A fitted model's guesses for possibly hypothetical materials (not simulated directly).

## a-Hf₀.₈Y₀.₂O₁.₁₆Ta₀.₅/4H-SiC
ML-r²SCAN with hybrid band edges results
remark: a learned potential made the glass; this method failed a lab check
electron barrier: 0.1 eV

## a-Ti₂Nb₂O₉/ML WSe₂
ML-r²SCAN with hybrid band edges results
remark: a learned potential made the glass; this method failed a lab check
electron barrier: -0.4 eV

## a-PrO₁.₂₂C₀.₅₂/GaN
ML-r²SCAN with hybrid band edges results
remark: a learned potential made the glass; this method failed a lab check; 4f levels left out
electron barrier: 1.0 eV

## amorphous Y2O3 on GaP
ML-r²SCAN with hybrid band edges results
remark: a learned potential made the glass; this method failed a lab check
electron barrier: 1.0 eV

## a-Sc₀.₉Al₀.₁O₁.₅/InP
ML-r²SCAN with hybrid band edges results
remark: a learned potential made the glass; this method failed a lab check
electron barrier: 2.6 eV

## a-Ca₀.₉Ge₀.₁O₁.₁/ML WS₂
ML-r²SCAN with hybrid band edges results
remark: a learned potential made the glass; this method failed a lab check
electron barrier: 2.8 eV

## amorphous BeCaO2 on monolayer WSe2
ML-r²SCAN with hybrid band edges results
remark: a learned potential made the glass; this method failed a lab check
electron barrier: 3.0 eV

## amorphous Sr0.8Sc0.2O1.1 on 4H-SiC
ML-r²SCAN with hybrid band edges results
remark: a learned potential made the glass; this method failed a lab check
electron barrier: -0.4 eV

## amorphous ZrSe2 on InP
ML-r²SCAN with hybrid band edges results
remark: a learned potential made the glass; this method failed a lab check
electron barrier: 1.3 eV

## a-Zr₀.₈Mg₀.₂O₁.₈/Si₃Ge
ML-r²SCAN with hybrid band edges results
remark: a learned potential made the glass; this method failed a lab check
electron barrier: 1.6 eV

## a-Hf₀.₈Sn₀.₂O₂/Si
ML-r²SCAN with hybrid band edges results
remark: a learned potential made the glass; this method failed a lab check
electron barrier: 0.9 eV

## a-Cd₀.₇Zr₀.₃O₀.₇₉N₀.₃₄/GaN
ML-r²SCAN with hybrid band edges results
remark: a learned potential made the glass; this method failed a lab check
electron barrier: -0.9 eV

## a-Sc₀.₉B₀.₁O₁.₅/ML WS₂
ML-r²SCAN with hybrid band edges results
remark: a learned potential made the glass; this method failed a lab check
electron barrier: 2.4 eV

## a-Gd₀.₈Hf₀.₂O₁.₆/ML WSe₂
ML-r²SCAN with hybrid band edges results
remark: a learned potential made the glass; this method failed a lab check
electron barrier: 2.6 eV

## a-In₂O₃/Si₃Ge
ML-r²SCAN with hybrid band edges results
remark: a learned potential made the glass; this method failed a lab check
electron barrier: -1.4 eV

## a-Zr₀.₈Al₀.₂O₁.₉/InP
ML-r²SCAN with hybrid band edges results
remark: a learned potential made the glass; this method failed a lab check
electron barrier: 2.3 eV

## amorphous Si0.6Ho0.4O1.8 on monolayer WS2
ML-r²SCAN with hybrid band edges results
remark: a learned potential made the glass; this method failed a lab check; 4f levels left out
electron barrier: 2.4 eV

## a-Ba₀.₇In₀.₃O₁.₁₅/GaN
ML-r²SCAN with hybrid band edges results
remark: a learned potential made the glass; this method failed a lab check
electron barrier: 0.4 eV

## a-Ta₂Ti₂O₉/ML WS₂
ML-r²SCAN with hybrid band edges results
remark: a learned potential made the glass; this method failed a lab check
electron barrier: 0.3 eV

## amorphous Nb0.9Hf0.1O2.45 on Si
ML-r²SCAN with hybrid band edges results
remark: a learned potential made the glass; this method failed a lab check
electron barrier: 0.2 eV

## a-Ca₀.₆Si₀.₄O₁.₀₂N₀.₂₅/4H-SiC
ML-r²SCAN with hybrid band edges results
remark: a learned potential made the glass; this method failed a lab check
electron barrier: 0.7 eV

## amorphous Ti0.9Ca0.1O1.9 on GaN
ML-r²SCAN with hybrid band edges results
remark: a learned potential made the glass; this method failed a lab check
electron barrier: 0.7 eV

## a-Hf₀.₉Si₀.₁O₂/GaN
ML-r²SCAN with hybrid band edges results
remark: a learned potential made the glass; this method failed a lab check
electron barrier: 2.1 eV

## amorphous Hf0.7La0.3O1.85 on InP
ML-r²SCAN with hybrid band edges results
remark: a learned potential made the glass; this method failed a lab check
electron barrier: 2.7 eV

## a-Al₀.₈La₀.₂O₁.₅/GaN
ML-r²SCAN with hybrid band edges results
remark: a learned potential made the glass; this method failed a lab check
electron barrier: 2.4 eV

## a-Si₀.₆Al₀.₄O₀.₇₂N₀.₇₂/GaN
ML-r²SCAN with hybrid band edges results
remark: a learned potential made the glass; this method failed a lab check
electron barrier: 2.7 eV

## a-Sm₀.₇Si₀.₃O₁.₆₅/GaN
ML-r²SCAN with hybrid band edges results
remark: a learned potential made the glass; this method failed a lab check; 4f levels left out
electron barrier: 2.1 eV

## a-La₀.₈Hf₀.₂O₁.₆/GaSb
ML-r²SCAN with hybrid band edges results
remark: a learned potential made the glass; this method failed a lab check
electron barrier: 2.4 eV

## a-Sc₀.₆Sn₀.₄O₁.₇/ML WS₂
ML-r²SCAN with hybrid band edges results
remark: a learned potential made the glass; this method failed a lab check
electron barrier: 0.5 eV

## a-Zn₀.₉Zr₀.₁O₁.₁/Ge
ML-r²SCAN with hybrid band edges results
remark: a learned potential made the glass; this method failed a lab check
electron barrier: 0.3 eV

## a-Y₀.₈La₀.₂O₁.₅/GaN
ML-r²SCAN with hybrid band edges results
remark: a learned potential made the glass; this method failed a lab check
electron barrier: 1.5 eV

## a-Ca₀.₆Ta₀.₄O₁.₆/Si
ML-r²SCAN with hybrid band edges results
remark: a learned potential made the glass; this method failed a lab check
electron barrier: 1.4 eV